Estimates, from a fitted model

For each compound: ML-estimated shear modulus [GPa]; ML-estimated formation enthalpy [eV/atom]
Bi0.75Sb1.25Te3: 19.4 -0.13
Ce2Sn2Se7: 21.5 -1.24
BaNa2C: 10.0 0.34
Mg2Al4Ni3Se3S8: 25.7 -1.11
BaH4SO6: 12.9 -1.75
S0.36O0.64: 5.5 -1.14
Ba0.42Ni4Sb9.8Sn2.2: 41.8 -0.25
Ba0.92Ni4Sb9.5Sn2.5: 41.5 -0.31
ZrAu: 61 -0.59
Dy6SiRu6O23: 79 -2.54
Fe1.845Mn0.1As0.0329O3: 71 -1.73
Eu2Ni9Ge: 58 -0.31
TaNbN2O8: 25.8 -1.56
GdAlCo2: 53 -0.37
CrTaS4: 32.3 -1.04
SiZn2: 51 -0.06
Nb2BC (space group P63/mmc): 190 -0.74
Cd0.8Sr0.2F2: 30.3 -2.79
Fe3W3Te (space group Fd-3m): 61 0.03
CuRbI3O9 (space group P-1): 16.9 -0.65
CsNi0.94Co0.06F3: 19.8 -2.59
K2PdAs7: 12.0 -0.36
ErLu2Ni6Ge6B8: 82 -0.49
Ag0.94Cu0.06: 32.2 0.02